CoGe₂Mn₃O₈ in Fddd by ML-HSE06 hybrid DFT => site magnetic moment (max.) 4.3 μ_B